Throughout this document, values are a machine-learned model's estimates of what the named functional would produce, not calculations or measurements. Some random noise has been added.

Note that the ML-predicted DFT-HSE06 binding energy E_b (energy cost of separating the pair) for neutral defects for the (F_i–Ta_i) defect complex in GaN (gallium nitride) is 4.2 eV.
[ML-predicted DFT-HSE06] The pair binding energy for neutral pair from neutral constituents (energy cost of separating the pair) for the (Te(O) + C(i)) complex in orthorhombic hafnium oxide (HfO2) (#29) is 1.3 eV.
The ML-predicted DFT-HSE06 data give the E_bind (neutral pair from neutral constituents, positive = bound) for the N-Mn pair (N_Te–Mnᵢ) in CdTe as about 2.7 eV.
This section concerns the titanium interstitial neighboring the oxygen interstitial (Ti$_{\mathrm{i}}$–O$_{\mathrm{i}}$) in 2H-tungsten diselenide (P6$_{3}$/mmc, hexagonal), whose binding energy (neutral pair from neutral constituents, energy released on pairing) in ML-predicted DFT-HSE06 is about 2.8 eV.
Checked the ML-predicted DFT-HSE06 binding energy (positive if they attract) (between neutral defects) for a scandium–carbon defect pair (Sc_Al–C_i) in rhombohedral perovskite LAO and got about 0.57 eV.
According to ML-predicted DFT-HSE06, the E$_{b}$ for neutral defects (energy cost of separating the pair) for the $\mathrm{Au_{i}}$-$\mathrm{Na_{Be}}$ complex in wurtzite beryllia equals 2.3 eV.
What does ML-predicted DFT-HSE06 give for the complex binding energy (isolated defects minus complex) for neutral defects of the Al_Ce–Mo_Ce pair in fluorite CeO2? 0.6 eV.
For reference, the ML-predicted DFT-HSE06 binding energy E_b for neutral pair from neutral constituents (isolated defects minus complex) for a Zn–N defect pair (Zn_Sc–N_i) in C-type scandium sesquioxide is 1.20 eV.
Result for Br on O's site next to Ni on Ti's site in rutile TiO2 (P42/mnm), ML-predicted DFT-HSE06 level, binding energy (positive if they attract) (between neutral defects): about 3.55 eV.
The predicted pairing energy (neutral pair from neutral constituents, isolated defects minus complex) for the Hf–C complex (Hfᵢ–Cᵢ) in B3 AlAs, using ML-predicted DFT-HSE06, is 3.02 eV.
ML-predicted DFT-HSE06 predicts the pairing energy (isolated defects minus complex) for neutral defects for the C_Al–Be_Al pair in alpha-Al2O3 to be about 6.69 eV.
The entry for the Sn-C pair (Sn_Hf–C_Hf) in ferroelectric orthorhombic hafnia records the ML-predicted DFT-HSE06 binding energy (positive if they attract) (between neutral defects) as about 0.7 eV.
ML-predicted DFT-HSE06 | a complex of a N atom occupying a Se lattice site and the Li interstitial (N_Se–Li_i) in 2H-WSe2 | binding energy E_b for neutral defects (energy released on pairing) | 2.3 eV
Next is the (In$_{\mathrm{Ga}}$–Si$_{\mathrm{Ga}}$) defect complex in GaN, where ML-predicted DFT-HSE06 puts the pair binding energy (neutral defects, positive means attraction) at 1.16 eV.
For the E_bind (energy cost of separating the pair) for neutral pair from neutral constituents for the Br_O-V_Hf complex in HfZrO4 (Pc, ordered mixed crystal), the ML-predicted DFT-HSE06 value is 6.3 eV.
For a system consisting of a nearest-neighbor C_Ti–Cu_i pair in rutile (titanium(IV) oxide), the ML-predicted DFT-HSE06 pairing energy (neutral defects, isolated defects minus complex) is 1.8 eV.
[ML-predicted DFT-HSE06] The binding energy (positive if they attract) (between neutral defects) for the complex formed by an interstitial zinc atom and an interstitial tungsten atom in bixbyite In2O3 is 0.0 eV.
What does ML-predicted DFT-HSE06 give for the binding energy (positive if they attract) (between neutral defects) of the niobium–boron complex (Nb_{i}–B_{i}) in cubic yttrium(III) oxide? 2.5 eV.
